Machine-learning estimates, not calculations

According to ML-predicted HSE06, Ba on the Ge site next to an O interstitial in SiGe, ordered as zinc blende (the real alloy is random) has a pair binding energy at total charge -1 of 0.76 eV.
According to ML-estimated HSE06, substitutional Sn on the Zr sublattice beside substitutional Al on the Zr sublattice in monoclinic ZrO2 (remark: shallow levels aren't counted) has an energy of the 0/-1 transition above the valence band top of 0.93 eV.
According to ML-predicted HSE06, the Mo_Ga substitutional defect as a nearest neighbour of interstitial Cl in β-Ga2O3 in C2/m has a binding energy of the pair in charge state -1 of 0.61 eV.
According to estimated HSE06, a complex of a Fe_Ga substitution and interstitial F in zinc-blende GaP has an energy lowering upon pairing, Fe_Ga(0) + F_i(0) → Fe_Ga–F_i(0) of 0.56 eV.
According to ML-HSE06, a Cu_i interstitial paired with interstitial nitrogen in zinc-blende AlAs (remark: shallow levels aren't counted) has a transition level for +2/+1 relative to the VBM of 0.02 eV.
At the ML-predicted HSE06 level, Sc on the Al sublattice and C substituting for O side by side in α-Al2O3 shows a defect-pair binding energy for C_O(+1) + Sc_Al(0) → C_O–Sc_Al(+1) of 0.42 eV.
At the estimated HSE06 level, the Lu-on-Hf substitution as a nearest neighbour of C occupying one O site in ferroelectric orthorhombic HfO2 shows a binding energy when E_F lies at mid-gap of 0.53 eV.
According to ML-predicted HSE06, B occupying one C site paired with the Zn_C substitutional defect at nearest-neighbour distance in diamond (C) has a pair binding energy at total charge -3 of -3.69 eV.
According to ML-predicted HSE06, an extra, interstitial N atom beside a Ga_In substitution in bixbyite In2O3 in Ia-3 (remark: shallow levels aren't counted) has a CBM-referenced depth of ε(+3/+2) of 2.01 eV.
According to ML-estimated HSE06, aluminum substituting for zinc next to silicon in place of one zinc atom in zinc-blende ZnTe has an energy released by the reaction Al_Zn(+1) + Si_Zn(0) → Al_Zn–Si_Zn(+1) of 0.26 eV.
At the ML-predicted r2SCAN level, Si-site Mn with an adjacent Si vacancy with charge +2 in 3C-SiC shows a hopping barrier for long-range diffusion of 5.82 eV.
According to estimated HSE06, Zn on the W sublattice as a nearest neighbour of one Li atom in place of a host W atom in 2H-WSe2 in P63/mmc (remark: shallow levels aren't counted) has a transition level below conduction band (0/-1) of 1.12 eV.
According to estimated HSE06, N on Si's site next to interstitial Fe in silicon has a binding energy for N_Si(0) + Fe_i(+1) → N_Si–Fe_i(+1) of 1.02 eV.
At the surrogate HSE06 level, an Ag atom occupying a Be site next to Re substituting for Be in wurtzite BeO (remark: shallow levels aren't counted) shows an energy of the -1/-2 transition above the valence band top of 7.77 eV.
According to ML-predicted HSE06, Mo on Zn's site next to Re on Zn's site in zinc-blende ZnSe has a reaction energy gain for Mo_Zn(+2) + Re_Zn(+1) → Mo_Zn–Re_Zn(+3) of -0.52 eV.
At the ML-HSE06 level, a complex of Ta at a B site and the B vacancy in zinc-blende BAs (remark: shallow levels aren't counted) shows a thermodynamic charge transition level (+1/0) from the valence band of 0.38 eV.